Output of a DFT surrogate (not simulated directly)

* monolayer GaTe on Hf(10-10): ML-r²SCAN+rVV10 with HSE06 band edges (remark: this method failed a lab check) electron injection barrier 1.2 eV
* orthorhombic WSeO₆(101) surface in Imma, orthorhombic: ML-r2SCAN surface energy σ 0.5 J m⁻²
* Ca3ScNb4Co6Ru2 in Cmmm, Sc and Nb on each other's sites, charge: 0: ML-r2SCAN energy cost of swapping two nearby atoms 0.0 eV
* hexagonal Zr in P6/mmm, hexagonal, single gallium impurity atom: ML-r2SCAN dissolution energy from the elemental solute -0.8 eV